Estimates from a network trained on simulations for possibly hypothetical materials (not simulated directly)

At the ML-r2SCAN+rVV10 level, Ba5C2S8 (space group Cmce, #64) shows a conduction-band effective mass of 1.34 m_0.
At the ML-r²SCAN level, amorphous Hf54Si20Al19La7 oxide (remark: a learned potential made the glass) shows a static k value of 13.8.
At the ML-r2SCAN+rVV10 with HSE06 band edges level, P-31m BaSb2O6(11-20) on Fd-3m C(100) shows a hole barrier from BaSb2O6 into C of -2.55 eV.
According to ML-r²SCAN, YPb2 in contact with Si (100), with segregated Se has an interfacial energy γ of 0.18 J m-2.
According to an ML model of a dielectric-dependent hybrid + SOC, the interface of KNbO3 with KTa0.5Nb0.5O3, pseudomorphic on KTaO3(001) (remark: this method failed a lab check) has an electron barrier from KNbO3 into KTa0.5Nb0.5O3 of 0.28 eV.
According to ML-RPBE, the (10-10) surface of SrZnSi (space group P63/mmc) has a RPBE adsorption energy of N of -0.11 eV.
At the ML-r2SCAN with HSE06's shift level, amorphous Si17Te29Se54 (remark: a learned potential made the glass; this method failed a lab check) shows an estimated Tauc gap of 1.10 eV.
At the ML-r2SCAN+rVV10 with HSE06 band edges level, the monoclinic ZrO2 (110)/Cu3TaS4 (110) interface shows a hole barrier from ZrO2 into Cu3TaS4 of -2.03 eV.
At the ML-r2SCAN with HSE06 band edges level, Hf4CuSi4 in contact with β-Ga2O3 (001) (remark: this method failed a lab check) shows a φ_Bn of -0.05 eV.
At the ML-r2SCAN+rVV10 with HSE06 band edges level, Fd-3m Ge(110) on Ia-3 Lu2O3(100) shows a hole barrier from Ge into Lu2O3 of 3.41 eV.
At the ML-r²SCAN level, AgBiF5 (space group C2/c, #15) shows a G of 13.8 GPa.
According to ML-r2SCAN+rVV10, Li3MgIn2 (space group Imm2) has an incompressibility of 35.6 GPa.
According to ML-r²SCAN, CaSn2Se3 (space group I4/mmm) has a conduction-band effective mass of 0.165 m_0.
According to ML-r2SCAN+rVV10, Cu3Ga5P2Se6 (space group I-43m, #217) has a G of 37.0 GPa.
At the ML-HSE06 level, B on Si's site in Bi2Si3O9 (space group P63/m) (remark: further charges may be stable) shows a (0/-1) CTL above the VBM of 0.79 eV.
According to an ML model of a dielectric-dependent hybrid + SOC, the interface of β-(In0.125Ga0.875)2O3 with β-(Al0.75Ga0.25)2O3, pseudomorphic on β-Ga2O3(001) (remark: this method failed a lab check) has an electron barrier from β-In0.25Ga1.75O3 into β-Al1.5Ga0.5O3 of 1.42 eV.
At the ML-r²SCAN level, Sc3AlAu2 (space group P4/mmm, #123) shows an intraband plasma frequency of 4.15 eV.
According to ML-HSE06, Na6V2BrO11 (space group Pca2_1, #29) has an estimated energy band gap of 2.84 eV.
According to ML-r²SCAN, Cr at infinite dilution in fcc Ru has a solution energy referenced to the solute's elemental chemical potential of -0.02 eV.
According to ML-r2SCAN with HSE06 band edges, N_C in Al2CS (space group P-4m2, #115) (defect formation energy minimized over growth conditions) (remark: further charges may be stable) has a formation energy for E_F in the middle of the band gap of -0.68 eV.
At the ML-r²SCAN level, non-crystalline (Sc2O3)0.418(SiO2)0.582 (remark: a learned potential made the glass) shows a static k value of 11.5.
According to ML-r2SCAN with HSE06 band edges, H_i in Li2W2O7 (space group P-1, #2) (remark: further charges may be stable) has a (+1/0) CTL above the VBM of 3.66 eV.
According to ML-r²SCAN, SrPtAuAs (space group R3m) has a formation energy from the elements of -0.76 eV/atom.
At the ML-r²SCAN level, NbPd3 in contact with Ge (111) shows an interfacial energy γ of 0.22 J m-2.